| Crystal | Space group | Functional | Remark | dE_g/dP [meV/GPa] |
|---|---|---|---|---|
| CeLuFe₄O₇ | #4 | ML-r2SCAN+U | - | -9 |
| C₈H₆N₂O₄ | #20 | ML-r2SCAN+rVV10 | - | -129 |
| Cu₉Hf₂O₆(B₂O₅)₂(BO₃)₂ | #2 | ML-r2SCAN meta-GGA | - | 2 |
| C13H14N2O6S | P-1 | ML-r2SCAN+rVV10 | - | -70 |
| Bi8SCl8O7 | Pnma | ML-r2SCAN+rVV10 | - | -7 |
| MnW3(PO4)4 | Pm | ML-r2SCAN+U | - | -16 |
| InSbO(SeO3)2 | Cmcm | ML-r2SCAN+rVV10 | - | 31 |
| K₈AuI₃Br₄ | #166 | ML-r2SCAN+rVV10 | - | 8 |
| Cs₄RbAc₃Cd₃Se₁₁ | #63 | ML-r2SCAN+rVV10 | - | 13 |
| zinc fluorogermanate | #225 | ML-r2SCAN meta-GGA | - | 27 |
| N₆H₆SmClO₄ | #63 | ML-r2SCAN+rVV10 | 4f levels left out | -29 |
| S₄H₁₀BaN₈O₆ | #2 | ML-r2SCAN+rVV10 | - | 19 |